According to ML-r2SCAN+rVV10, In2Bi8PS4 (P-3m1) has a predicted bandgap of 0.00 eV.